Formula, Symmetry, Method, Imaginary part of the interband dielectric function at 1.5 eV
CuNb2S4, Pm, ML-r2SCAN, 2.7